{"compound": "Fr₄Cs₂P₃O₉F₃", "space_group": "Pnma", "method": "ML-r2SCAN", "band gap pressure coefficient [meV/GPa]": 158}
{"compound": "Ag₂As₂O₇", "space_group": "C2/m", "method": "ML-r2SCAN", "band gap pressure coefficient [meV/GPa]": -1}
{"compound": "KLiCa₂Si₄O₁₂", "space_group": "C2/m", "method": "ML-r2SCAN+U", "band gap pressure coefficient [meV/GPa]": 16}
{"compound": "Cs₂Li₂TcO₄", "space_group": "C2/m", "method": "ML-r2SCAN", "band gap pressure coefficient [meV/GPa]": -1}
{"compound": "Sr2MgCuS2F2", "space_group": "P-4m2", "method": "ML-r2SCAN", "band gap pressure coefficient [meV/GPa]": 66}
{"compound": "BaNbSbO₆", "space_group": "P-31c", "method": "ML-r2SCAN", "band gap pressure coefficient [meV/GPa]": 11}
{"compound": "C₄H₄GeN₆S₄", "space_group": "C2/c", "method": "ML-r2SCAN+rVV10", "band gap pressure coefficient [meV/GPa]": -119}
{"compound": "Sn(SeO3)2", "space_group": "P21/c", "method": "ML-r2SCAN", "band gap pressure coefficient [meV/GPa]": 71}